Estimates from a network trained on simulations

Zn4Tl2Sb3I5 [#61], (100) facet
functional: ML-r²SCAN
VBM depth below vacuum: 5.24 eV

RhAl (rhodium aluminide) [#62], (001) facet
functional: ML-r²SCAN
γ_surf: 1.69 J/m2